Ti(0001) on SiO2(0001) (quartz structure)
functional: ML-r2SCAN+rVV10 with HSE06 band edges
Schottky barrier height for electrons: 2.12 eV

K(110)/HfO2(−111) (baddeleyite structure) interface
functional: ML-r2SCAN+rVV10 with HSE06 band edges
Schottky barrier height for electrons: 0.71 eV

Zr(0001)/KCl(110) (rock salt structure) interface
functional: ML-r2SCAN+rVV10 with HSE06 band edges
Schottky barrier height for electrons: 1.38 eV

Cu3Au(111)/YAlO3(010) (orthorhombic perovskite structure) interface
functional: ML-r2SCAN+rVV10 with HSE06 band edges
Schottky barrier height for electrons: 4.21 eV

RuAl(110) on NaTaO3(010) (orthorhombic perovskite structure)
functional: ML-r2SCAN+rVV10 with HSE06 band edges
Schottky barrier height for electrons: 0.36 eV

Ag(111)/BN(0001) (layered boron nitride structure) interface
functional: ML-r2SCAN+rVV10 with HSE06 band edges
Schottky barrier height for electrons: 2.97 eV

Tl(0001) on Al2SiO5(001) (andalusite structure)
functional: ML-r2SCAN+rVV10 with HSE06 band edges
Schottky barrier height for electrons: 3.14 eV

Pd(111) on HfO2(111) (baddeleyite structure)
functional: ML-r2SCAN+rVV10 with HSE06 band edges
Schottky barrier height for electrons: 2.46 eV

Re(0001)/Pb-ended PbTiO3(100) (tetragonal perovskite structure) interface
functional: ML-r2SCAN+rVV10 with HSE06 band edges
Schottky barrier height for electrons: 0.89 eV

Y(0001)/NaTaO3(010) (orthorhombic perovskite structure) interface
functional: ML-r2SCAN+rVV10 with HSE06 band edges
Schottky barrier height for electrons: 0.04 eV

Sn(100)/Ga2O3(100) (β-gallia structure) interface
functional: ML-r2SCAN+rVV10 with HSE06 band edges
Schottky barrier height for electrons: 0.50 eV

Pt3Sn(111)/KBr(110) (rock salt structure) interface
functional: ML-r2SCAN+rVV10 with HSE06 band edges
Schottky barrier height for electrons: 2.93 eV

Pb(111)/LiYF4(112) (scheelite structure) interface
functional: ML-r2SCAN+rVV10 with HSE06 band edges
Schottky barrier height for electrons: 3.74 eV

Sb(0001) on Y2O3(110) (bixbyite structure)
functional: ML-r2SCAN+rVV10 with HSE06 band edges
Schottky barrier height for electrons: 3.21 eV

CuPd(110) on La2O3(0001) (A-type sesquioxide structure)
functional: ML-r2SCAN+rVV10 with HSE06 band edges
Schottky barrier height for electrons: 2.67 eV

Os(0001)/SnO(001) (litharge structure) interface
functional: ML-r2SCAN+rVV10 with HSE06 band edges
Schottky barrier height for electrons: -0.11 eV

TiN(001) on HfO2(−111) (baddeleyite structure)
functional: ML-r2SCAN+rVV10 with HSE06 band edges
Schottky barrier height for electrons: 1.28 eV

Re(0001) on BaO-ended BaTiO3(001) (cubic perovskite structure)
functional: ML-r2SCAN+rVV10 with HSE06 band edges
Schottky barrier height for electrons: 1.98 eV

Sr(111)/SrO-ended SrTiO3(001) (cubic perovskite structure) interface
functional: ML-r2SCAN+rVV10 with HSE06 band edges
Schottky barrier height for electrons: 0.09 eV

Ir(111)/MgF2(110) (rutile structure) interface
functional: ML-r2SCAN+rVV10 with HSE06 band edges
Schottky barrier height for electrons: 3.59 eV

Ir(001) on LiCl(001) (rock salt structure)
functional: ML-r2SCAN+rVV10 with HSE06 band edges
Schottky barrier height for electrons: 4.24 eV

Al3Sc(111)/YF3(111) (β-YF3 structure) interface
functional: ML-r2SCAN+rVV10 with HSE06 band edges
Schottky barrier height for electrons: 3.38 eV

Ag(111) on AlN(11−20) (wurtzite structure)
functional: ML-r2SCAN+rVV10 with HSE06 band edges
Schottky barrier height for electrons: 3.01 eV

Mo(110) on BaWO4(001) (scheelite structure)
functional: ML-r2SCAN+rVV10 with HSE06 band edges
Schottky barrier height for electrons: 1.66 eV